compound & space group & case & theory & remark & result \\
\hline
K2SrP2S6 & P21/c & - & ML-DD-r2SCANH with spin-orbit coupling & - & estimated band gap 5.14 eV \\
amorphous SiO2/HfO2 stack with an oxide layer whose cations are 75% rubidium and 25% zirconium & - & - & ML-DFT (r2SCAN) & a learned potential made the glass; this method failed a lab check; the HfO2 is largely crystalline & threshold shift -1.631 V \\
Mg2HgZnSe4 & I-42m & Cu on Mg's site & ML-r2SCAN+rVV10 with HSE06 band edges & further charges may be stable & transition level above valence band (0/-1) 1.13 eV \\
Sc3Nb3Cu12Ni12C2 & P-3m1 & - & ML-DFT (r2SCAN) & - & shear modulus 67 GPa \\
Tl/ZnO (000-1) Schottky junction & - & - & ML-DFT (r2SCAN) & - & interface energy 0.92 J/m² \\
Ti51Sn21Sb28 metallic glass & - & - & ML-r2SCAN+rVV10 & a learned potential made the glass & Young's modulus 74 GPa \\
BaSnO3/KNbO3 heterojunction on PrScO3(001) & - & - & an ML model of a dielectric-dependent hybrid + spin-orbit coupling & this method failed a lab check & hole barrier from the first layer into the second -0.62 eV \\
Al3TlP4 & P-43m, No. 215 & Al interstitial migration, ion charge: 3, path: the easiest & ML-r2SCAN on a learned potential's paths & - & migration barrier 1.60 eV \\